Estimated by a model fitted to DFT

compound  functional  remark  work of separation [J/m²]
cubic Laves phase LuIr$_{2}$(110) covered by rutile-type IrO$_{2}$(110)  estimated r2SCAN+rVV10  -  3.54
R-3c InBO3(10-14) on P21 HfZrO4(001) [ferroelectric hafnia (100)]  estimated r2SCAN+rVV10  -  1.38
rhombohedral MgTiO$_{3}$(10-14) covered by orthorhombic Ca$_{2}$Si(001)  estimated r2SCAN+rVV10  -  1.5
R-3m B13C2(01-12) on Pm-3m TbZn(110)  estimated r2SCAN+rVV10  -  3.5
orthorhombic KCuO$_{2}$(110) covered by hexagonal LiO(0001)  estimated r2SCAN+rVV10  -  1.36
Fm-3m Pt(111) on Pm-3m PrCd(111)  estimated r2SCAN+rVV10  -  3.98
hexagonal CaAgAs(10-10) covered by orthorhombic ScAlO$_{3}$(001)  estimated r2SCAN+rVV10  -  1.08
tetragonal Ti$_{5}$Se$_{4}$(110) covered by cubic LaSn$_{3}$(110)  estimated r2SCAN+rVV10  -  0.92
F-43m NiMnSb(110) on I-42d CuGaS2(110)  estimated r2SCAN+rVV10  this method failed a lab check: work of separation  1.12
P6422 TaSi2(10-10) on I41/amd TbAsO4(100)  estimated r2SCAN+rVV10  this method failed a lab check: work of separation  1.55
body-centered cubic W(110) covered by orthorhombic AuSn$_{4}$(010)  estimated r2SCAN+rVV10  -  2.79
tetragonal ZnSnP$_{2}$(100) covered by L12-ordered CuAu$_{3}$(100)  estimated r2SCAN+rVV10  this method failed a lab check: work of separation  1.88
Sr(001) on NiSi2(111) (fluorite structure)  estimated r2SCAN+rVV10  this method has passed no lab check, and failed one on pairs that react  1.85
tetragonal Pr$_{2}$O$_{2}$Te(103) covered by rhombohedral KLaTe$_{2}$(0001)  estimated r2SCAN+rVV10  -  0.31
cubic CsPbF$_{3}$(110) covered by cubic RhSi(110)  estimated r2SCAN+rVV10  this method failed a lab check: work of separation  0.9
tetragonal Mo$_{2}$B(001) covered by hexagonal MnSb(10-10)  estimated r2SCAN+rVV10  -  3.25